{"compound": "Ga₄Au₂YCa", "space_group": "No. 38", "method": "ML-r²SCAN", "crystallographic density Dx [g cm⁻³]": 8.63}
{"compound": "SbTe", "space_group": "No. 164", "method": "ML-r2SCAN+rVV10", "A^U": 2.02}
{"compound": "TlAl₃Ta₉Pa₇O₄₆", "space_group": "No. 2", "method": "ML-r2SCAN shifted to the HSE06 gap", "estimated absorption onset energy minus bandgap [eV]": 0.206}
{"compound": "Sr4Nb8Ga6SiSn", "space_group": "P-4m2", "method": "ML-r²SCAN", "Q_LSP (−ε′/ε″) at 633 nm": 0.01}
{"compound": "ScY₅", "space_group": "No. 38", "method": "ML-r²SCAN", "C33 [GPa]": 87}
{"compound": "Co₃Sc₂Ge", "space_group": "No. 194", "method": "ML-GGA-PBEsol", "μ_0M_s [T]": 0.053}
{"compound": "CuU₂N₂", "space_group": "No. 164", "method": "ML-r²SCAN", "A^U": 0.67}
{"compound": "aluminum fluoride", "space_group": "No. 36", "method": "ML-HSE", "estimated band gap in the presence of spin-orbit coupling [eV]": 9.09}
{"compound": "germanium ditelluride", "space_group": "No. 186", "method": "ML-r2SCAN+rVV10", "A^U": 2.51}
{"compound": "AuRuLa₂N", "space_group": "No. 123", "method": "ML-r²SCAN", "ρλ product along the best axis [×10⁻¹⁶ Ω m²]": 14.1}
{"compound": "InLaSrO₄", "space_group": "No. 107", "method": "ML-r²SCAN", "⟨ħω_LO⟩ [meV]": 50.8}
{"compound": "YSc3Fe8", "space_group": "I41/acd", "method": "ML-r²SCAN", "ħω_p,min [eV]": 2.12}
{"compound": "Mg5CaN4", "space_group": "Pmmn", "method": "ML-r²SCAN", "αe [Å³ per formula unit]": 18.0}
{"compound": "Co₂BiRaO₅", "space_group": "No. 12", "method": "ML-HSE", "estimated direct band gap [eV]": 2.73}
{"compound": "MnPd6Au2", "space_group": "P-1", "method": "ML-r²SCAN", "cohesive energy (E_coh) [eV atom⁻¹]": 4.06}
{"compound": "MnAgS₄", "space_group": "No. 12", "method": "ML-r2SCAN+rVV10", "Drude plasma energy (maximum over directions) [eV]": 2.35}
{"compound": "RhInS₃", "space_group": "No. 148", "method": "ML-r2SCAN+rVV10", "electron effective mass mn* (density of states) [m0]": 0.99}
{"compound": "Ga₃RhTi₄", "space_group": "No. 25", "method": "ML-r²SCAN", "DOS at the Fermi level [per eV per atom]": 0.63}
{"compound": "VScTeO6", "space_group": "P42nm", "method": "ML-r2SCAN+U", "modulus of elasticity [GPa]": 221}
{"compound": "RbVO₉S₂", "space_group": "No. 19", "method": "ML-r²SCAN", "average speed of sound [km s⁻¹]": 2.54}
{"compound": "Cd₃Sc₆La₁₆Sr₆", "space_group": "No. 71", "method": "ML-r²SCAN", "interband imaginary permittivity ε″ at 0.5 eV": 82}
{"compound": "iron indium selenide", "space_group": "No. 111", "method": "ML-r2SCAN and PBEsol+U", "peak electromechanical coupling k² of the shear thickness mode [%]": 1.0}
{"compound": "manganese selenide", "space_group": "No. 160", "method": "ML-r2SCAN shifted to the HSE06 gap", "ordinary refractive index at 589 nm": 2.61}
{"compound": "Zn₂MoO₇Te", "space_group": "No. 4", "system": "Hf at the Zn position, at the chemical potential limit most favorable to the defect", "method": "ML-r2SCAN with HSE06 band edges", "remark": "further charges may be stable", "E_form at the VBM (q = -1) [eV]": 7.41}
{"compound": "ZrC(100) on a cubic ZnS(111)A substrate", "method": "ML-r2SCAN+rVV10", "minimum interfacial distance [Å]": 2.05}
{"compound": "MnLa₄OS₆", "space_group": "No. 186", "method": "ML-r²SCAN", "average phonon frequency ⟨ω⟩ [1/cm]": 178}
{"compound": "Ge₇Te₆Se₇", "space_group": "No. 2", "method": "ML-r2SCAN+rVV10 shifted to the HSE06 gap", "ideal PCE at 0.5 μm absorber thickness (direct transitions only) [%]": 24.1}
{"compound": "BiNO₃", "space_group": "No. 15", "method": "ML-r2SCAN shifted to the HSE06 gap with spin–orbit coupling", "static refractive index n(0)": 2.17}
{"compound": "NiTa₂Se₄ (0001) surface", "space_group": "No. 164", "method": "ML-r²SCAN", "scalar surface stress ½ Tr f (positive if tensile) [N/m]": 0.24}
{"compound": "RuAl(110) on PtSi(210) (MnP structure)", "method": "ML-r2SCAN+rVV10", "interfacial spacing d [Å]": 1.76}
{"compound": "Pb₂Zn₃CoTi₃", "space_group": "No. 189", "method": "ML-r²SCAN", "current spin polarization [%]": 6}
{"compound": "Sr₂GePd₃Sn₄", "space_group": "No. 115", "method": "ML-r2SCAN+rVV10", "DOS at the Fermi level [per eV per atom]": 0.400}